Every entry in this file is a machine-learned estimate of what the listed functional would return, not a calculated or measured result. Some random noise has been added.

Evaluating the neutral-state binding energy for a defect pair in Ge with Zn on a host lattice site next to the Au_Ge substitutional defect with surrogate HSE06 gives 0.6 eV.
In this work, the capture energy (drop in energy on adding one neutral interstitial to the neutral cluster) for the defect in Ge (Fd-3m) made by adding the Cr interstitial to a vacant site bordered by four Ga in substitutional positions at the surrogate HSE06 level is 2.40 eV.
Method: surrogate HSE06; property: capture energy (drop in energy on adding one neutral interstitial to the neutral cluster); structure: a monovacancy with one Be substituted in its first shell in germanium with the Pd_i defect attached; value: 2.9 eV.
For the neutral-pair binding energy (positive when the pair is more stable than its separate neutral parts) of Li at an interstitial site paired with one Al atom in an interstitial position at nearest-neighbour distance in germanium, surrogate HSE06 yields 0.8 eV.
For Pd at an interstitial site and one Cu atom in place of a host Ge atom side by side in germanium, the surrogate HSE06 binding energy (energy released when two neutral defects form a neutral pair) is about 1.38 eV.
With surrogate HSE06, the binding energy (energy released when two neutral defects form a neutral pair) for SiGe, ordered as zinc blende (the real alloy is random) with Mn at an interstitial site sitting right next to Pd occupying one Ge site is 1.90 eV.
System: a vacancy whose nearest neighbours include two Se in silicon with interstitial Zn attached; functional: surrogate HSE06; trap binding energy (last interstitial only, all species neutral, positive if trapped): 3.5 eV.
Entry for the dopant-decorated vacancy Ga2SeV in Ge: surrogate HSE06 total complex binding energy (summed formation energies of the neutral constituents minus that of the neutral cluster) = 3.44 eV.
Result for silicon containing the Ta interstitial attached to a vacancy whose nearest neighbours include four In, surrogate HSE06 level, incremental binding energy (separate cluster and interstitial minus the combined complex, all neutral): about 1.1 eV.
Entry for a single H interstitial held at the vacancy-centred Zn2V cluster in Si (Fd-3m): surrogate HSE06 trap binding energy (last interstitial only, all species neutral, positive if trapped) = about 2.7 eV.
